These calculated values have been blurred a little, so none is exact

compound	system	method	remark	result
4H-SiC	Si vacancy	approximate HSE06	v_Si can rearrange into a lower defect	-1/-2 thermodynamic level below the CBM 1.03 eV
α-Al2O3	first-neighbour pair formed by the Ga_Al substitutional defect and substitutional Y on the Al site	approximate HSE06	-	association energy for Ga_Al(0) + Y_Al(0) → Ga_Al–Y_Al(0) -0.07 eV
HfO2	Br(i) [+1], polar orthorhombic	approximate r2SCAN	-	diffusion barrier (along [1 0 0]) 1.26 eV
zinc-blende CdTe	nearest-neighbour configuration of Ag occupying one Cd site and the Cl_Te substitutional defect	approximate HSE06	-	binding energy at E_F = the valence band's top 0.9 eV